Predictions of a model fitted to DFT for possibly hypothetical materials.

When a Se antisite on the Tl site in Tl$_{2}$HgSnSe$_{4}$ (I$\bar{4}$2m, No. 121) is calculated with ML-r²SCAN+rVV10 with HSE06 band edges (remark: further charges may be stable), the transition level above valence band (0/-1) is 0.42 eV.

When NaCdSb (Pbca, No. 61) is calculated with ML-DFT-r2SCAN, the electronic permittivity by r2SCAN is 14.3.

We ran ML-r²SCAN+rVV10 on Sb15CrTe16S8 (Cm) and found that its estimated band gap is 0.39 eV.

We ran ML-r²SCAN+rVV10 on 2L-FeCoTe4 (remark: this method failed a lab check) and found that its work of separation is 0.566 J/m².

When Ni$_{2}$Bi$_{9}$Pt$_{2}$Au$_{3}$C$_{3}$ (111) (P2$_{1}$3, No. 198) is calculated with ML-DFT-r2SCAN, the surface energy is 0.53 J/m2.

We ran ML-DFT-r2SCAN on a neutral missing Pt atom in Pt$_{2}$Si$_{2}$Pd (P$\bar{1}$, No. 2) (at the Pt-rich extreme) and found that its defect formation energy is 1.70 eV.

When ScNiPdIr (Pmmm, No. 47) is calculated with ML-DFT-r2SCAN, the shear modulus is 84 GPa.

When a ZrVSi/Si(111) Schottky contact, with Zn segregated at the interface is calculated with ML-r²SCAN with HSE06 band edges (remark: this method failed a lab check), the electron barrier is 0.42 eV.

We ran ML-DFT-r2SCAN on Sr$_{3}$Hg$_{2}$O$_{5}$ (P2/m, No. 10) and found that its estimated band gap is 2.30 eV.

We ran ML-DFT-r2SCAN on a single germanium impurity atom in Co (Pm$\bar{3}$n, No. 223) and found that its heat of solution from its element is -0.37 eV.

We ran ML-DFT-HSE06 on Ho substituting for Sr in SrCuScSe$_{2}$S (Cmcm, No. 63) (remark: further charges may be stable; 4f levels left out) and found that its transition level above valence band (+1/0) is 1.60 eV.

When Ge substituting for H in C$_{17}$H$_{18}$O$_{3}$S (P$\bar{1}$, No. 2) is calculated with ML-r²SCAN with HSE06 band edges (remark: further charges may be stable), the transition level above valence band (0/-1) is 2.62 eV.

When crystalline Mo$_{3}$Zr/a-Al$_{2}$O$_{3}$ is calculated with ML-DFT-r2SCAN (remark: a learned potential made the glass; this method failed a lab check), the effective work function is 3.95 eV.

When amorphous Mg54As35Al11 oxide is calculated with ML-DFT-r2SCAN (remark: a learned potential made the glass), the estimated gap with tail states is 3.57 eV.

We ran ML-r²SCAN+U and HSE06 on SrCrGeO6 (R-3m) and found that its electronic permittivity is 4.64.

When Pb(111) in contact with Nb$_{2}$C(01$\bar{1}$2) is calculated with ML-r²SCAN+rVV10 (remark: this method failed a lab check), the work of separation is 2.30 J/m².

When LuHf$_{5}$Si$_{4}$ (Amm2, No. 38) is calculated with ML-DFT-r2SCAN, the phonon-limited resistivity at 300 K is 50 μΩ cm.

When amorphous Ti71Hf29 oxide is calculated with ML-r²SCAN+rVV10 (remark: a learned potential made the glass), the density is 5.67 g/cm³.

When Tm$_{2}$Ge$_{2}$O$_{7}$ (10$\bar{1}$) (P2$_{1}$/c, No. 14) (from the bulk band edges) is calculated with ML-DFT-HSE06 (remark: 4f levels left out), the ionization energy is 8.54 eV.

When the Ga$_{0.0625}$Al$_{0.9375}$Sb/In$_{0.1875}$Ga$_{0.8125}$As$_{0.25}$Sb$_{0.75}$ heterojunction (substrate: GaAs(110)) is calculated with ML-HSE06 with spin–orbit coupling (remark: this method failed a lab check), the hole barrier from the first layer into the second is -0.27 eV.

We ran ML-r²SCAN+rVV10 on amorphous Ag13Ge26As15Se46 (remark: a learned potential made the glass) and found that its formation energy is -0.08 eV/atom.

We ran ML-DFT-r2SCAN on La2YPt (Pnma) and found that its bulk modulus is 44.9 GPa.

When Ga$_{i}$ diffusion in Cu$_{48}$GaSn$_{15}$ (Fmm2, No. 42) (path: the easiest) is calculated with ML-r²SCAN on a learned potential's paths, the migration barrier is 0.41 eV.

We ran ML-DFT-HSE06 on C4H6SnO6 (P212121) and found that its estimated band gap is 5.44 eV.

We ran ML-DFT-r2SCAN on glassy Si$_{0.5}$Y$_{0.47}$Zr$_{0.03}$O$_{1.465}$N$_{0.2}$ (remark: a learned potential made the glass) and found that its formation energy is -3.13 eV/atom.

When amorphous Si60Mg36Ca4 oxide is calculated with ML-r²SCAN with HSE06's shift (remark: a learned potential made the glass; this method failed a lab check), the estimated Tauc gap is 6.17 eV.

When Li$_{5}$Ta$_{3}$O$_{10}$ (100) (P$\bar{1}$, No. 2) (from the bulk band edges) is calculated with ML-DFT-r2SCAN, the ionization energy is 6.67 eV.

We ran ML-r²SCAN+rVV10 on CuAu(101) in contact with NaTaO$_{3}$(010) (remark: this method failed a lab check) and found that its work of separation is 0.59 J/m².

When a K/GaAs(110) Schottky contact is calculated with ML-DFT-r2SCAN, the interface energy is -0.24 J/m².

We ran ML-r²SCAN+rVV10 with HSE06 band edges on monolayer BiOCl on TiN(100) (remark: this method failed a lab check) and found that its electron barrier is -0.63 eV.

When Al$_{2}$SnI$_{9}$Br (C2/m, No. 12) is calculated with ML-r²SCAN+rVV10, the hole mass is 2.43 m_e.

When glassy 50.8SiO$_{2}$–36.2TiO$_{2}$–13B$_{2}$O$_{3}$ (mol%) is calculated with ML-r²SCAN+rVV10 (remark: a learned potential made the glass), the formation energy is -2.95 eV/atom.